A fitted model's guesses for materials that may not exist

ML-r²SCAN+rVV10 predicts that CaCl2F8 (I422) has an energy of cohesion of 2.72 eV per atom.